According to ML-r2SCAN+D3, As₂₄Sb₁₇Te₅₉ glass (at.%) (remark: a learned potential made the glass) has a predicted electronic gap not counting tail states of 0.95 eV.

At the ML-r2SCAN+rVV10 with HSE06 band edges level, a Mg-for-In substitution in HfZr₃In₄Sb₄S₂₀ (C2, no. 5) (remark: further charges may be stable) shows a trap level Et − Ev (-1/0) of 0.14 eV.

According to ML-r2SCAN meta-GGA, the interface between ScGe and Si (110) has an areal energy density of the interface of 0.43 J m-2.

According to ML-r2SCAN+rVV10 on a learned potential's paths, As migration by the interstitial mechanism in AlAs (F-43m) (path: the easiest) has a migration energy ΔEm of 0.71 eV.

At the ML-r2SCAN meta-GGA level, BaI₂ (P3̄m1, no. 164) shows a bulk modulus of 8.8 GPa.

At the ML-HSE06 hybrid DFT level, an Ac₃LaH₂₄C₂₀O₃₂(102) slab (P2₁, no. 4) (from the bulk band edges) shows a valence band maximum below the vacuum level of 7.29 eV.

At the ML-r2SCAN+rVV10 level, amorphous Y32As36Se32 (remark: a learned potential made the glass) shows a tensile modulus of 52.0 GPa.

At the ML-r2SCAN+rVV10 level, Sr (111) on a BeAl₂O₄ (101) substrate (remark: this method failed a lab check) shows a work of separation W_sep of 1.40 J m-2.

At the ML-r2SCAN+rVV10 with HSE06 band edges level, the rock-salt NdN (100)/SiO₂ (001) (P4₁2₁2) heterojunction (remark: 4f levels left out) shows an Ev(NdN) - Ev(SiO₂) of 3.50 eV.

At the ML-r2SCAN with HSE06 band edges level, the interface between ScRh and CdTe (001) (remark: this method failed a lab check) shows an electron barrier height of 0.31 eV.

At the ML-r2SCAN meta-GGA level, LaAgSe2 (P212121) (at 300 K) shows a phonon thermal conductivity of the isotopically pure crystal of 0.73 W m⁻¹ K⁻¹.

At the ML-r2SCAN meta-GGA level, Ga₆Cu₃Sb₉As₂ (P3m1, no. 156) shows a predicted VBM–CBM gap of 0.00 eV.

According to ML-r2SCAN with HSE06 band edges, a native P interstitial in MgGeP₂ (P2₁/c, no. 14) (in the growth that favours it most) (remark: further charges may be stable) has a defect formation enthalpy with the Fermi energy at midgap of 1.91 eV.

According to ML-G0W0 with spin-orbit coupling, RuZrO₄ (P1̄, no. 2) has a predicted VBM–CBM gap of 1.22 eV.

According to ML-r2SCAN meta-GGA, Mg₂CuAg₂TePSe₅ (Pmn2₁, no. 31) (at 300 K) has a phonon thermal conductivity of the isotopically pure crystal of 0.63 W m⁻¹ K⁻¹.

According to ML-r2SCAN meta-GGA, Th₃Zr₇Zn₁₄Te₃₂ (P2₁/c, no. 14) has a predicted VBM–CBM gap of 0.00 eV.